Estimates from a network trained on simulations (not simulated directly):

Calculations on LaCo2B2 (I4/mmm) with ML-r²SCAN yield a reflectance (550 nm) of 47.5 %.